Provenance: each value below was estimated by a machine-learned model emulating the named method, and none was calculated or measured. Some random noise has been added.

The estimated DFT (r2SCAN) prediction for the interface segregation energy (lowest-energy interface site minus semiconductor bulk site) of N occupying one Si site in the interfacial region of Pt5Ga3/Si(001) (remark: an idealized interface) is -2.7 eV.
The estimated DFT (r2SCAN) value of the segregation energy (negative when the best interface site is more stable than a site inside the semiconductor) for a single S interstitial at the amorphous Hf2La2O7/Si(001) interface (remark: an idealized interface; a learned potential made the glass) is -2.49 eV.
The estimated DFT (r2SCAN) segregation energy (energy change on moving the dopant from inside the semiconductor to its most stable interface site) for an interface between amorphous In0.9P0.1O1.6 and Si(001) containing the Sn-on-Si substitution (remark: an idealized interface; a learned potential made the glass) is about -0.32 eV.
At the estimated DFT (r2SCAN) level, the interfacial segregation energy (energy at the preferred interface site, taking the semiconductor interior as zero) for one Ni atom in an interstitial position where ZrSi2 meets SiGe(001) (remark: an idealized interface) is -2.6 eV.
For interstitial Pt placed at the TaGe2 (CrSi2 type)-on-Si(001) interface (remark: an idealized interface), the estimated DFT (r2SCAN) interface segregation energy (lowest-energy interface site minus semiconductor bulk site) is about -2.3 eV.
Estimated dopant segregation energy (best interface site relative to the semiconductor interior, negative if the interface is preferred) for one F atom in an interstitial position at the C49-TiSi2/Ge(110) interface (remark: an idealized interface) (estimated DFT (r2SCAN)): -2.0 eV.
